Neural-network predictions for real and hypothetical materials (not first-principles results).

When InSb with an a-Hf2Be2O9 overlayer is calculated with ML-r2SCAN with hybrid band edges (remark: a learned potential made the glass; this method failed a lab check), the conduction band offset (Hf2Be2O9 relative to InSb) is 3.60 eV. When the interface of YAlO3 with YScxIn1−xO3 (x = 0.25), coherently strained to (001)-oriented LaAlO3 is calculated with an ML model of a dielectric-dependent hybrid+SOC (remark: this method failed a lab check), the ΔEv (YAlO3 relative to YSc0.25In0.75O3) is -0.48 eV. We ran ML-r²SCAN on ordered Ta1.5Nb1.5Zn in R32, rhombohedral and found that its formation energy is -0.01 eV/atom. When amorphous Hf0.9Mg0.1O1.38N0.35 on GaN is calculated with ML-r2SCAN with hybrid band edges (remark: a learned potential made the glass; this method failed a lab check), the conduction band offset (Hf0.9Mg0.1O1.38N0.35 relative to GaN) is 1.34 eV. We ran ML-r2SCAN+rVV10 with HSE06 band edges on Pnma Li3PO4(100) on Pm-3m RbCaF3(100) and found that its ΔEv (Li3PO4 relative to RbCaF3) is 1.87 eV. When MgAu on top of GaN(10-10) is calculated with ML-r2SCAN with HSE06 band edges (remark: this method failed a lab check), the Schottky barrier Φn is 1.26 eV. We ran ML-r²SCAN on KNdO2 in R-3m, rhombohedral and found that its ion-clamped dielectric constant is 3.50. When a neutral Sb vacancy defect (Vac_Sb) in Ca7LaSc9Sb16 in P2_1/m, monoclinic (under antimony-rich conditions) is calculated with ML-r2SCAN+rVV10, the defect formation enthalpy ΔHf is 1.46 eV. When a (112)-oriented Ho3IrB7 surface in Cmcm, orthorhombic is calculated with ML-r²SCAN, the electron work function is 3.57 eV. We ran ML-r²SCAN on YMg4Zr3Zn8Ag2Au6 in C2/m, monoclinic and found that its plasma frequency is 3.60 eV. We ran ML-r2SCAN with HSE06 band edges on N substituting for S (N_S) in Cu2BaGeSe2S2 in Fmm2, orthorhombic (defect formation energy minimized over growth conditions) (remark: further charges may be stable) and found that its midgap formation energy is 2.49 eV. We ran ML-r²SCAN on amorphous Co73Fe19Y8 (remark: a learned potential made the glass; the modulus is about 15% above a fully relaxed glass's) and found that its Young's modulus (Y) is 131 GPa.